Surrogate-model predictions

When S replacing a C atom paired with a Cl_i interstitial in diamond is calculated with ML-estimated HSE06 (remark: shallow levels aren't counted), the thermodynamic charge transition level (0/-1) from the valence band is 4.29 eV.